# Approximate values from a learned model (not calculations)

compound & space group & theory & αel [Å³ per formula unit] \\
\hline
Ag10Y14O25Br2 & F23 & ML-hybrid DFT (HSE06) & 67 \\
rhombohedral IrInSr₂O₆ & R3̄, no. 148 & ML-PBEsol+U & 21.3 \\
monoclinic Ta₄FeO₁₁ & C2, no. 5 & ML-hybrid DFT (HSE06) & 27.0 \\
orthorhombic Ga₂Sr₃N₄ & Pnna, no. 52 & ML-DFT (r2SCAN) & 21.3 \\
monoclinic TaNi₂N₃ & C2/m, no. 12 & ML-DFT (r2SCAN) & 12.4 \\
monoclinic BiNiO₃ & C2/m, no. 12 & ML-DFT (r2SCAN) & 10.1 \\
trigonal PtSrF₆ & P3̄1c, no. 163 & ML-DFT (r2SCAN) & 9.6 \\
monoclinic Zn₁₄AgTlS₁₆ & Pc, no. 7 & ML-DFT (r2SCAN) & 62.9 \\
orthorhombic MgTm₂BaO₅ & Pnma, no. 62 & ML-hybrid DFT (HSE06) & 13.8 \\
trigonal SnAlInCl₆ & P3m1, no. 156 & ML-hybrid DFT (HSE06) & 27.6 \\
monoclinic NbTiSbO₆ & Cc, no. 9 & ML-r2SCAN and HSE06 & 15.8 \\
monoclinic AuNaCl₄ & P2₁/c, no. 14 & ML-hybrid DFT (HSE06) & 15.5 \\
orthorhombic Al₂Ba₃Sb₄ & Pnna, no. 52 & ML-DFT (r2SCAN) & 57.8 \\
Tb2Zr2O5Se2 & Imm2 & ML-hybrid DFT (HSE06) & 26.8 \\
monoclinic YSbF₈ & P2₁/m, no. 11 & ML-hybrid DFT (HSE06) & 9.0 \\
orthorhombic GaKSe₂ & Pna2₁, no. 33 & ML-DFT (r2SCAN) & 15.1 \\
orthorhombic CP₂ & Pnnm, no. 58 & ML-hybrid DFT (HSE06) & 6.06 \\
Mg3SeO2 & Immm & ML-hybrid DFT (HSE06) & 9.0 \\
monoclinic RuLuSr₂O₆ & P2₁/c, no. 14 & ML-r2SCAN and HSE06 & 18.2 \\
Ba3Er2O5F2 & I4/mmm & ML-hybrid DFT (HSE06) & 22.4 \\
tetragonal AgCPH₂S₂ & I4̄2d, no. 122 & ML-hybrid DFT (HSE06) & 14.5 \\
trigonal Ru₅Ti₄Sb₂ & P3m1, no. 156 & ML-DFT (r2SCAN) & 33.9 \\
orthorhombic Ag₂AsOCl₅ & Imm2, no. 44 & ML-hybrid DFT (HSE06) & 24.1 \\
monoclinic Ta₄Ag₂O₁₁ & Cc, no. 9 & ML-DFT (r2SCAN) & 29.5 \\